Rough figures, taken from calculations and perturbed at random.

For the association energy (energy cost of separating the pair) for p-type limit, E_F = E_v for B on Si's site next to P on Ge's site in zinc-blende SiGe (F-43m, an ordered alloy) (remark: B_Si–P_Ge(0) can rearrange into a lower defect; B_Si(-1) can rearrange into a lower defect), the approximate HSE06 hybrid DFT value is about 0.12 eV.
In approximate HSE06 hybrid DFT, the association energy (energy cost of separating the pair) for N_O′ + Ti_Hf′′ → (N_O–Ti_Hf)′′′ associated with the N_O–Ti_Hf complex in baddeleyite-type hafnium(IV) oxide is -0.26 eV.
For a system consisting of the Ca_Al–Cu_i complex in sapphire (aluminum(III) oxide), the approximate PBE0 association energy (energy cost of separating the pair) for Ca_Al′ + Cu_i^• → (Ca_Al–Cu_i)^× is 0.7 eV.
Next is the H_i–H_i complex in fluorite calcium difluoride, where approximate HSE06 hybrid DFT puts the association energy (energy cost of separating the pair) for H_i′ + H_i′ → (H_i–H_i)′′ at 0.25 eV.
In the approximate HSE06 hybrid DFT description of the Cd_Ga–F_i complex in alpha-gallium mononitride (remark: Cd_Ga–F_i can rearrange into a lower defect; F_i can rearrange into a lower defect), the association energy (energy cost of separating the pair) for Cd_Ga′ + F_i^• → (Cd_Ga–F_i)^× is about 0.56 eV.
The association energy (energy cost of separating the pair) for V_O^• + V_O^• → (V_O–V_O)^•• that approximate PBE0 assigns to the V_O–V_O complex in monoclinic hafnium zirconate (HfZrO4) (Pc, modeled as an ordered alloy) is 0.0 eV.
Next is the In_Hf–V_O complex in m-hafnium(IV) oxide, where approximate HSE06 hybrid DFT puts the association energy (energy cost of separating the pair) for In_Hf′ + V_O^× → (In_Hf–V_O)′ at about 1.73 eV.
The approximate HSE06 hybrid DFT functional places the association energy (energy cost of separating the pair) for E_F = E_v + E_g/2 for Se on P's site next to Se on P's site in zinc-blende InP (F-43m) at about -0.5 eV.
